Approximate values: calculated results with some random noise added.

The approximate r²SCAN functional places the upper limit of the migration energy within the (0 1 0) plane for migration of the Y_Hf–V_Hf pair in polar orthorhombic HfO2 (Pca21, orthorhombic, q=-5) (remark: The r2SCAN search in the smaller supercell gave a path whose top lies 0.7 eV above this path's highest saddle in that same cell; The guest and the vacancy have formal charges of one sign, so they may repel, and be kept together only by the definition) at 2.6 eV.
In the approximate HSE description of Cu migration by the vacancy mechanism in BeO (P63mc, wurtzite, on Be's site, paired with a vacancy of Be, charge -2, unpaired electrons: 1), the maximum E_saddle among steps that move the dopant is 0.86 eV.
Next is F on O's site next to Zr on Ga's site in β-Ga2O3 (C2/m), where approximate HSE puts the E_bind (neutral pair from neutral constituents, isolated defects minus complex) at -0.5 eV.
[approximate r²SCAN] The most negative segregation energy for Al dissolved in Ir at 550 K is about -0.6 eV.
Turning to MoSe2 on InSe (remark: this method failed a lab check: barrier for holes), the approximate r2SCAN+rVV10 with HSE06 band edges valence band offset ΔEv (positive if lower in MoSe2) amounts to about -0.89 eV.
The three-dimensional migration energy for vacancy-mediated vanadium diffusion on the Au sublattice in fcc Au (Fm-3m, cubic), according to approximate r²SCAN, is about 0.7 eV.
Approximate HSE predicts the (1+/0) CTL below the CBM for Ti on Mg's site next to a vacancy of Mg in MgO (Fm-3m) to be about 6.0 eV.
For the Ga0.125In0.875P/In0.625Al0.3125Ga0.0625P heterojunction grown on GaAs(001), approximate HSE06 + spin-orbit coupling gives the conduction band offset ΔEc (positive if lower in In0.875Ga0.125P) as 0.44 eV.
For reference, the approximate r²SCAN activation barrier for 3D migration (upper bound) for O_i migration in orthorhombic YF3 (Pnma, orthorhombic, q=-2) is 0.93 eV.
Using approximate r²SCAN, we find that the (2+/2−) CTL above the VBM for a nearest-neighbor Si_Zr–C_O pair in monoclinic ZrO2 (P21/c, monoclinic) is 2.9 eV.
